Estimates, from a fitted model

Columns: ML-estimated fundamental band gap [electronvolts]; ML-estimated coefficient of linear thermal expansion [10⁻⁶/K]; ML-estimated thermal conductivity [W/mK]; ML-estimated Young's modulus [GPa]
K11Er3PdBr4Cl18, 2.74 30.3 0.74 22
SeSbF7, 3.98 28.1 1.29 20
InNbTe4, 0.37 13.7 1.12 44
Cs4TaP0.06N2.94, 1.85 25.9 0.99 24
Si0.05Ge0.98Te, 0.69 14.6 1.56 52
Cs3Nb2S11F, 2.00 27.3 0.76 23
RbSmSiO4, 6.41 12.5 1.57 110
BaZrS1.2Se1.8, 1.46 12.8 1.08 74
Ag5As(S2Br)2, 1.92 19.3 0.202 28
BiSBr0.07Cl0.93, 1.90 20.6 0.83 37
Na2TcO3, 1.32 18.9 4.41 140
tetragonal CuIn0.32Al0.68Se2 (space group I-42d), 1.89 8.8 2.13 69
NaIn2Se3I, 2.18 19.7 0.75 25
Li2ZnGeO3.2Se0.8, 3.70 11.7 3.32 90
Rb3Tm3Zn3Bi2Te12, 0.99 19.3 0.52 37
Ba0.17Sr1.83ZnWO6, 3.65 10.9 2.40 140
SrNd2Ti3O10, 3.32 10.5 1.52 210
NaLuSe2, 3.21 17.1 2.94 69
Si0.81Ge0.19, 1.01 3.0 48.6 150
Sr6Se5S, 3.75 14.8 4.80 74
Ge2BiInTe5, 0.49 14.8 0.52 40
Ba2SmNdSe4.85S0.15, 2.08 12.7 0.78 65
PrTlO3, 2.24 10.4 2.16 130
Li2HgSnSe4, 1.50 10.2 1.36 35
YAgSe2, 1.86 13.0 1.00 62
BaLi2Gd2RuS7, 1.28 14.7 1.11 69
Cs0.12Rb1.88PtBr6, 1.78 42.7 0.61 17
CsRb3S2, 3.14 30.9 0.96 19
Ti3(B25N4)2, 1.68 5.8 29.9 420
Ba15B8N25, 2.65 14.4 2.63 53
Sr0.95Zn0.05HgSnS4, 2.62 13.5 0.65 46
Rb4Ti3B6S17, 1.71 20.8 1.27 38